hexagonal LaPd3B2 in P6/mmm by ML-DFT-r2SCAN (remark: without LO-TO splitting) -> highest Γ-point phonon frequency 513 1/cm
CsRb3U6Rh2O24 in P1 by ML-r2SCAN+U (remark: without LO-TO splitting) -> highest Γ-point phonon frequency 849 1/cm
K3TlTiO2F4 in Cm by ML-DFT-r2SCAN (remark: without LO-TO splitting) -> highest Γ-point phonon frequency 707 1/cm
orthorhombic strontium dibromide in Pnma by ML-r2SCAN+rVV10 (remark: without LO-TO splitting) -> highest Γ-point phonon frequency 161 1/cm
MgNiAs in Pnma by ML-DFT-r2SCAN (remark: without LO-TO splitting) -> highest Γ-point phonon frequency 288 1/cm
tetragonal Tb3Zr4Ti6CN9 in I4mm by ML-DFT-r2SCAN (remark: without LO-TO splitting) -> highest Γ-point phonon frequency 672 1/cm
Lu2BaVO6 in C2/m by ML-r2SCAN+U (remark: without LO-TO splitting) -> highest Γ-point phonon frequency 764 1/cm
CaMg6Hf(BO3)6 in R-3 by ML-DFT-r2SCAN (remark: without LO-TO splitting) -> highest Γ-point phonon frequency 1348 1/cm
monoclinic RuVO5 in C2/c by ML-DFT-r2SCAN (remark: without LO-TO splitting) -> highest Γ-point phonon frequency 939 1/cm
Hf6Si6As20Pt6W3 in P2221 by ML-DFT-r2SCAN (remark: without LO-TO splitting) -> highest Γ-point phonon frequency 426 1/cm
orthorhombic zinc silicon nitride in Pna2_1 by ML-DFT-r2SCAN (remark: without LO-TO splitting) -> highest Γ-point phonon frequency 927 1/cm
triclinic SrCo2(IO4)2 in P-1 by ML-r2SCAN+U (remark: without LO-TO splitting) -> highest Γ-point phonon frequency 797 1/cm
cubic ordered Mg0.8Zn0.2O in I-43m by ML-DFT-r2SCAN (remark: without LO-TO splitting) -> highest Γ-point phonon frequency 578 1/cm
Sr2La2O5 in Cmcm by ML-DFT-HSE06 (remark: without LO-TO splitting) -> highest Γ-point phonon frequency 531 1/cm
NbFeRuGa in F-43m by ML-DFT-r2SCAN (remark: without LO-TO splitting) -> highest Γ-point phonon frequency 251 1/cm
orthorhombic TaC2O6 in Pmma by ML-DFT-r2SCAN (remark: without LO-TO splitting) -> highest Γ-point phonon frequency 1643 1/cm
tetragonal Sn3Mn2 in P4_2/mnm by ML-DFT-r2SCAN (remark: without LO-TO splitting) -> highest Γ-point phonon frequency 228 1/cm
Tl4MnCl6 in R-3c by ML-r2SCAN+U+rVV10 (remark: without LO-TO splitting) -> highest Γ-point phonon frequency 231 1/cm
orthorhombic Ni5Ga3 in Cmmm by ML-DFT-r2SCAN (remark: without LO-TO splitting) -> highest Γ-point phonon frequency 289 1/cm
KFeIO6 in P312 by ML-DFT-r2SCAN (remark: without LO-TO splitting) -> highest Γ-point phonon frequency 714 1/cm
triclinic C6H12ClNO3 in P1 by ML-DFT-r2SCAN (remark: without LO-TO splitting) -> highest Γ-point phonon frequency 3355 1/cm
tetragonal CaCoSn2O6 in P4_2/nmc by ML-r2SCAN+U (remark: without LO-TO splitting) -> highest Γ-point phonon frequency 736 1/cm
orthorhombic Fr2Sn2Se5 in Pnma by ML-r2SCAN+rVV10 (remark: without LO-TO splitting) -> highest Γ-point phonon frequency 262 1/cm
LiScSi2O6 pyroxene in C2/c by ML-DFT-r2SCAN (remark: without LO-TO splitting) -> highest Γ-point phonon frequency 1078 1/cm
orthorhombic BaTi3Sb4 in C222 by ML-r2SCAN+rVV10 (remark: without LO-TO splitting) -> highest Γ-point phonon frequency 274 1/cm
C3H3O3N3 in C2/c by ML-r2SCAN+rVV10 (remark: without LO-TO splitting) -> highest Γ-point phonon frequency 3463 1/cm
monoclinic anhydrous potassium alum in C2/m by ML-DFT-r2SCAN (remark: without LO-TO splitting) -> highest Γ-point phonon frequency 1300 1/cm
FeV2O6 in C2/c by ML-r2SCAN+U (remark: without LO-TO splitting) -> highest Γ-point phonon frequency 958 1/cm
monoclinic C9H13NO4 in Cc by ML-r2SCAN+rVV10 (remark: without LO-TO splitting) -> highest Γ-point phonon frequency 3292 1/cm
rhombohedral YBiCa2O6 in R3 by ML-DFT-r2SCAN (remark: without LO-TO splitting) -> highest Γ-point phonon frequency 616 1/cm
monoclinic Sr3Ca3Pb8S14 in Pm by ML-r2SCAN+rVV10 (remark: without LO-TO splitting) -> highest Γ-point phonon frequency 280 1/cm
CdPSe2S in C2/c by ML-r2SCAN+rVV10 (remark: without LO-TO splitting) -> highest Γ-point phonon frequency 548 1/cm